| Formula | Method | Remark | Result |
|---|---|---|---|
| InGaN (In content 6.25%)/In0.1875Al0.4375Ga0.375N interface grown on GaN(0001) | ML-HSE06 + spin-orbit coupling | this method failed a lab check | hole barrier from In0.0625Ga0.9375N into In0.1875Al0.4375Ga0.375N 0.15 eV |
| In0.3125Ga0.6875As/In0.625Ga0.375As on In0.25Al0.75As(001) | ML-HSE06 + spin-orbit coupling | this method failed a lab check | hole barrier from In0.3125Ga0.6875As into In0.625Ga0.375As -0.10 eV |
| SiGe (Ge content 90.625%)/Hg0.25Cd0.75S0.875Te0.125 interface grown on Si(001) | ML-HSE06 + spin-orbit coupling | this method failed a lab check | hole barrier from Si0.09375Ge0.90625 into Hg0.25Cd0.75S0.875Te0.125 1.15 eV |
| CdS0.375Se0.5625Te0.0625/MgS on ZnTe(001) | ML-HSE06 + spin-orbit coupling | this method failed a lab check | hole barrier from CdS0.375Se0.5625Te0.0625 into MgS 1.15 eV |
| In0.875Ga0.125As0.875Sb0.125/InGaSb (In content 25%) interface grown on GaSb(001) | ML-HSE06 + spin-orbit coupling | this method failed a lab check | hole barrier from In0.875Ga0.125As0.875Sb0.125 into In0.25Ga0.75Sb -0.53 eV |
| InAlP (In content 93.75%)/InAlAs (In content 68.75%) interface grown on InP(001) | ML-HSE06 + spin-orbit coupling | this method failed a lab check | hole barrier from In0.9375Al0.0625P into In0.6875Al0.3125As -0.36 eV |
| Hg0.6875Zn0.3125S0.375Te0.625/In0.875Ga0.125As0.875Sb0.125 interface grown on InP0.8125Sb0.1875(001) | ML-HSE06 + spin-orbit coupling | this method failed a lab check | hole barrier from Hg0.6875Zn0.3125S0.375Te0.625 into In0.875Ga0.125As0.875Sb0.125 -0.06 eV |
| AlAs0.3125P0.6875/GaP on Si0.25Ge0.75(001) | ML-HSE06 + spin-orbit coupling | this method failed a lab check | hole barrier from AlAs0.3125P0.6875 into GaP -0.50 eV |